Estimates, from a fitted model

For each compound: ML-estimated band gap [eV]; ML-estimated thermal conductivity λ [W/(m K)]; ML-estimated volume per atom V₀ [Å³ per atom]
Cu₀.₄₉₅Li₀.₀₀₅GePb₁.₇₅S₄, 1.54 0.61 24
GaNaS₂, 3.55 3.5 22
Fe₂S₃, 0.82 5.1 15.9
KLuS₀.₆Se₁.₄, 3.37 2.6 27
Al₂Be₂S₂Se₃, 3.48 5.3 19.2
Ba0.8Pb0.2Li2GeS4, 2.98 1.2 22
Bi₂Ge₂O₂Se₃, 0.93 0.9 22
Zn₀.₉₆Sc₀.₀₄O, 3.34 16 12.1